Output of a DFT surrogate for real and hypothetical materials:

Formula & Space group & Method & Result \\
\hline
Ba$_{3}$O$_{5}$Zn$_{2}$ & C2 & ML-r2SCAN & α$_{V}$/3 at room temperature 12.8 ×10⁻⁶ K⁻¹ \\
NbPd$_{5}$Ti$_{4}$ & R$\bar{3}$m & ML-r2SCAN, quasi-harmonic to first order & r2SCAN-calculated average linear thermal expansivity at room temperature 10.7 ×10⁻⁶ K⁻¹ \\
Ba$_{2}$Fe$_{7}$Mn$_{6}$Ru$_{8}$Sb$_{24}$ & R$\bar{3}$m & ML-r2SCAN & α$_{V}$/3 at room temperature 11.7 ×10⁻⁶ K⁻¹ \\
Ca$_{2}$Sb$_{2}$Te$_{7}$ & Pna2$_{1}$ & ML-r2SCAN, quasi-harmonic to first order & r2SCAN-calculated average linear thermal expansivity at room temperature 18.3 ×10⁻⁶ K⁻¹ \\
F$_{8}$SiZn$_{2}$ & C2/m & ML-r2SCAN, quasi-harmonic to first order & r2SCAN-calculated average linear thermal expansivity at room temperature 13.8 ×10⁻⁶ K⁻¹ \\
Bi$_{4}$Br$_{2}$O$_{5}$ & P2$_{1}$ & ML-r2SCAN, quasi-harmonic to first order & r2SCAN-calculated average linear thermal expansivity at room temperature 15.5 ×10⁻⁶ K⁻¹ \\
PdPo & P6$_{3}$/mmc & ML-r2SCAN, quasi-harmonic to first order & r2SCAN-calculated average linear thermal expansivity at room temperature 14.4 ×10⁻⁶ K⁻¹ \\
Hf$_{6}$PSn$_{2}$ & P$\bar{6}$2m & ML-r2SCAN, quasi-harmonic to first order & r2SCAN-calculated average linear thermal expansivity at room temperature 8.2 ×10⁻⁶ K⁻¹ \\